Throughout this document, values are a machine-learned model's estimates of what the named functional would produce, not calculations or measurements. Some random noise has been added.

Property: relaxed separation work; system: Sn(100) in contact with B-ended ScB2(0001) (aluminium diboride structure) across an interface containing 3.6e14 C atoms per square centimetre (remark: not checked against measurements); surrogate r2SCAN value: 0.96 J/m2.
Surrogate HSE06 puts the pair stabilization energy (energy saved by combining two neutral defects into a neutral complex) for a single P atom replacing O as a nearest neighbour of the Ag interstitial in SnO at 1.6 eV.
Surrogate r2SCAN relaxed adhesion energy (work per area to split the interface, minimized over which surface keeps the impurity) for an interface holding Cl at a dose of 1.3e15 cm^-2 between La(111) and Ti2N(101) (anti-rutile structure) (remark: not checked against measurements): about 0.8 J/m2.
The pairwise binding energy that surrogate HSE06 assigns to the nearest-neighbour configuration of B substituting for Si and a single Na interstitial in 3C-SiC (remark: all defects neutral) is 2.9 eV.
Applied to a defect pair in bulk 2H-WS2 with P on the S sublattice next to the Mo interstitial (remark: all defects neutral), surrogate HSE06 gives the binding energy as 2.38 eV.
